Calculated results with some random noise added

[approximate HSE06] Hf1 O4 Zr1 [Pc, No. 7], W on the Hf site next to F on the O site (W_Hf–F_O), an ordered alloy: binding energy Eb (> 0 is attractive) for Fermi level at the host's own trapped hole's level = -0.28 eV
[approximate HSE06] beta-Ga₂O₃, O-site vacancy next to Be on the Ga site (V_O–Be_Ga): binding energy Eb (> 0 is attractive) for Fermi level in the middle of the gap = 1.68 eV
[approximate HSE06] α-Al₂O₃, Y on the Al site next to Y on the Al site (Y_Al–Y_Al): binding energy Eb (> 0 is attractive) for Fermi level at the valence band maximum = 0.34 eV
[approximate r²SCAN] Si [Fd3̄m, No. 227], migration of the Mo interstitial, diamond-cubic, net charge 0 (remark: At the highest saddle the closed shell isn't the lowest electronic state; If the spin changes on the way, to 2 unpaired electrons, the barrier in r2SCAN could be as low as 2.26 eV; If the spin changes on the way, to 2 unpaired electrons, the barrier in HSE06 could be as low as 2.20 eV; If the spin changes on the way, to 4 unpaired electrons, the barrier in r2SCAN in the smaller cell could be as low as 2.32 eV): barrier to long-range migration in three dimensions = 2.77 eV
[approximate HSE06] monoclinic ZrO₂ [P2₁/c, No. 14], Sc on the Zr site next to Cl on the O site (Sc_Zr–Cl_O) (remark: the host may rearrange around Cl_O(+3)): binding energy Eb (> 0 is attractive) for (Cl_O–Sc_Zr)•• formed from Cl_O••• + Sc_Zr′ = 1.48 eV
[approximate HSE06] zinc-blende GaSb [F-43m], Te on Sb's site next to a vacancy of Ga: binding energy Eb (> 0 is attractive) for neutral defects = 1.63 eV
[approximate HSE06] Hf1 O2 [P2₁/c, No. 14], migration of the Nb_Hf–V_Hf pair, monoclinic, triply negative: migration barrier height along [0 0 1] = 3.47 eV
[approximate HSE06] wurtzite AlN [P63mc], S on N's site next to S on N's site: donor level (+/0) above Ev = 5 eV
[approximate HSE06] cassiterite (SnO₂), Zn on the Sn site next to Zn on the Sn site (Zn_Sn–Zn_Sn) (remark: the host may rearrange around Zn_Sn–Zn_Sn(+2)): binding energy Eb (> 0 is attractive) for (Zn_Sn–Zn_Sn)•• formed from Zn_Sn• + Zn_Sn• = 0.4 eV
[approximate HSE06] alpha-quartz GeO₂ [P3₁21, No. 152], P on the Ge site next to Al on the Ge site (P_Ge–Al_Ge): binding energy Eb (> 0 is attractive) for Fermi level in the middle of the gap = 0.82 eV
[approximate HSE06] O4 Si1 Zr1 [I4₁/amd, No. 141], O-site vacancy next to Al on the Si site (V_O–Al_Si): double donor level (2+/+) above Ev = 0.59 eV
[approximate HSE06] TiO2 [I41/amd], Cu migration by the interstitial mechanism, anatase, charge +1: barrier to long-range migration in three dimensions = 0.23 eV
[approximate HSE06] O2 Si1 [P3₂21, No. 154], migration of the C_O–V_O pair, α-quartz, doubly negative (remark: The r2SCAN search in the smaller supercell gave a path whose top lies 0.4 eV above this path's highest saddle in that same cell; In r2SCAN a form with the empty site further from the guest, or the host further rearranged, lies up to 0.8 eV below the lowest compact form; The r2SCAN search in 72 sites also met a path whose top is at only about 4.2 eV; The lowest form's or the saddle's largest moves, in the smaller cell and then in HSE06, add up to over 0.8 Å, so HSE06's value is less sure): migration barrier height along [0 0 1] = 4.79 eV
[approximate HSE06] 4H-SiC [P63mc], P on Si's site next to interstitial N: donor level (+/0) above Ev = 1.9 eV
[approximate HSE06] wurtzite GaN, C on the N site next to As on the N site (C_N–As_N): binding energy Eb (> 0 is attractive) for (As_N–C_N)′ formed from As_N× + C_N′ = 0.02 eV
[approximate HSE06] cubic Y2O3 [Ia-3], vacancy of Y next to interstitial H: transition level (2−/4−) below Ec = 1.01 eV
[approximate r²SCAN] Ni1 Si2 [Fm3̄m, No. 225], migration of the He interstitial, fluorite-type: barrier to long-range migration in three dimensions = 3.73 eV
[approximate HSE06] cubic GaAs, Si on the As site next to B on the Ga site (Si_As–B_Ga) (remark: B_Ga–Si_As(-1) can rearrange into a lower defect): binding energy Eb (> 0 is attractive) for neutral defects = 0.42 eV
[approximate HSE06] Ga1 In1 O4 Zn1 [P2/m, No. 10], In-site vacancy next to Si on the Ga site (V_In–Si_Ga), an ordered alloy (remark: Si_Ga–v_In can rearrange into a lower defect): binding energy Eb (> 0 is attractive) for (Si_Ga–V_In)′ formed from Si_Ga• + V_In′′ = 1.24 eV
[approximate HSE06] hafnon (HfSiO₄), Hf-site vacancy next to F on the O site (V_Hf–F_O) (remark: the host may rearrange around F_O–v_Hf(+2); a lower state of F_O–v_Hf(+2) may be missing; the host may rearrange around v_Hf(+2)): binding energy Eb (> 0 is attractive) for Fermi level at the valence band maximum = 0.54 eV
[approximate HSE06] A-type La₂O₃, O-site vacancy (V_O): donor level (+/0) above Ev = 4.18 eV
[approximate HSE06] h-BN [P6₃/mmc, No. 194], N-site vacancy next to Si on the B site (V_N–Si_B): binding energy Eb (> 0 is attractive) for (Si_B–V_N)• formed from Si_B• + V_N× = 2.68 eV
[approximate HSE06] 2H-WSe2 [P63/mmc], O on Se's site next to a vacancy of W: acceptor level (0/−) above Ev = 0.62 eV